Machine-learning estimates, not calculations

formula & functional & remark & result \\
\hline
film of YNi$_{2}$(111) (Fd$\bar{3}$m) on MgPd(111) (Pm$\bar{3}$m) & ML-estimated r2SCAN+rVV10 & - & interface separation energy 2.9 J/m^2 \\
film of YNi$_{2}$(111) (Fd$\bar{3}$m) on Cr$_{2}$AlC(0001) (P6$_{3}$/mmc) & ML-estimated r2SCAN+rVV10 & - & interface separation energy 3.73 J/m^2 \\
ZrN(001) covered by Pd(001) & ML-estimated r2SCAN+rVV10 & this method has passed no lab check, and failed one on pairs that react & work of interfacial separation per unit area 3.55 J/m^2 \\
film of NbN(10$\bar{1}$0) (P$\bar{6}$m2) on MnF$_{2}$(110) (P4$_{2}$/mnm) & ML-estimated r2SCAN+rVV10 & this method failed a lab check: work of separation & interface separation energy 1.04 J/m^2 \\
I4/mcm Mo5Si3(110) on P-4m2 Ga2AsP(100) [zincblende (110)] & ML-estimated r2SCAN+rVV10 & this method failed a lab check: work of separation & interface separation energy 2.16 J/m^2 \\
film of VFeSb(100) (F$\bar{4}$3m) on HgF$_{2}$(100) (Fm$\bar{3}$m) & ML-estimated r2SCAN+rVV10 & - & interface separation energy 3.44 J/m^2 \\
film of WP$_{2}$(010) (Cmc2$_{1}$) on Ba$_{4}$As$_{2}$O(001) (I4/mmm) & ML-estimated r2SCAN+rVV10 & this method failed a lab check: work of separation & interface separation energy 1.17 J/m^2 \\
P63/mmc Ti3SiC2(0001) on Fm-3m TbTe(100) & ML-estimated r2SCAN+rVV10 & - & interface separation energy 2.29 J/m^2 \\
Fm-3m Ac(110) on P213 RuSi(110) & ML-estimated r2SCAN+rVV10 & this method failed a lab check: work of separation & interface separation energy 2.9 J/m^2 \\
film of La$_{2}$SiO$_{5}$(100) (P2$_{1}$/c) on SrMoO$_{4}$(112) (I4$_{1}$/a) & ML-estimated r2SCAN+rVV10 & - & interface separation energy 1.26 J/m^2 \\
film of RuB$_{2}$(110) (Pmmn) on BaNbO$_{3}$(100) (Pm$\bar{3}$m) & ML-estimated r2SCAN+rVV10 & - & interface separation energy 2.04 J/m^2 \\
film of HfGe$_{2}$(010) (Cmcm) on LaZn(100) (Pm$\bar{3}$m) & ML-estimated r2SCAN+rVV10 & - & interface separation energy 3.06 J/m^2 \\
film of Li$_{3}$P(0001) (P6$_{3}$/mmc) on MoS$_{2}$(0001) (R3m) & ML-estimated r2SCAN+rVV10 & - & interface separation energy 0.38 J/m^2 \\
film of NiAl(110) (Pm$\bar{3}$m) on Nb$_{6}$C$_{5}$(11$\bar{1}$) (C2/m) & ML-estimated r2SCAN+rVV10 & - & interface separation energy 2.93 J/m^2 \\
film of ZrTe$_{3}$(001) (P2$_{1}$/m) on In(001) (I4/mmm) & ML-estimated r2SCAN+rVV10 & - & interface separation energy 0.57 J/m^2 \\
film of Hf(0001) (P6$_{3}$/mmc) on AlF$_{3}$(0001) (R$\bar{3}$c) & ML-estimated r2SCAN+rVV10 & this method failed a lab check: work of separation & interface separation energy 1.87 J/m^2 \\